compound	space group	method	optical absorption coefficient for vertical transitions at a wavelength of 589 nm [per μm]
Ga2CO	Pna21	ML-r2SCAN shifted to the HSE06 gap	0.0
Rb₂TeCl₂F₄	I4/mmm, #139	ML-r2SCAN+rVV10 shifted to the HSE06 gap	0.0
FeCoCl₅	C2/c, #15	ML-r2SCAN+U shifted to the HSE06 gap	0.0
C₉H₁₈N₂O₃S	P2₁, #4	ML-r2SCAN+rVV10 shifted to the HSE06 gap	0.0
LiInSnO₄	Pnma, #62	ML-r2SCAN shifted to the HSE06 gap	0.0
LuAgS2	I41/amd	ML-r2SCAN shifted to the HSE06 gap	0.0
FrPuSe2	P63/mmc	ML-r2SCAN+rVV10 shifted to the HSE06 gap	0.1
BaPbSc4O8	Imm2	ML-r2SCAN shifted to the HSE06 gap	0.0
Rb₂Al₄O₇	P-1, #2	ML-r2SCAN shifted to the HSE06 gap	0.0
Sr3CaZrNp3Br6F18	P-1	ML-r2SCAN+rVV10 shifted to the HSE06 gap	0.0
LiNdP4O12	C2/c	ML-r2SCAN shifted to the HSE06 gap	0.0
Mg₄Te₃Se	P-1, #2	ML-r2SCAN+rVV10 shifted to the HSE06 gap	0.0
In₂MoO₆	P4₂/mnm, #136	ML-r2SCAN shifted to the HSE06 gap	0.0
Ti₃Pt₄Sb₄	I-42m, #121	ML-r2SCAN+rVV10 shifted to the HSE06 gap	10.9
SnAs₄Se₇	P-42m, #111	ML-r2SCAN shifted to the HSE06 gap	58.8
LiPd2F6	C2/m	ML-r2SCAN shifted to the HSE06 gap	0.3
Sr₂TeF₂	I4/mmm, #139	ML-r2SCAN shifted to the HSE06 gap	0.0
Ru2CO6	P42/mnm	ML-r2SCAN shifted to the HSE06 gap	40.4
Cs₂LiFe(CP)₆	Fm-3m, #225	ML-r2SCAN shifted to the HSE06 gap	0.2
C₇H₁₆BaV₃O₄	P-1, #2	ML-r2SCAN+rVV10 shifted to the HSE06 gap	0.0
MgGa₂Te₃Se	Amm2, #38	ML-r2SCAN+rVV10 shifted to the HSE06 gap	1.1
K3PtGa3O8	R-3m	ML-r2SCAN shifted to the HSE06 gap	0.0
C₂₅H₂₈Te₂O₁₂S₂	P1, #1	ML-r2SCAN+rVV10 shifted to the HSE06 gap	0.0
thallium magnesium trifluoride	P6₃/mmc, #194	ML-r2SCAN+U shifted to the HSE06 gap	0.0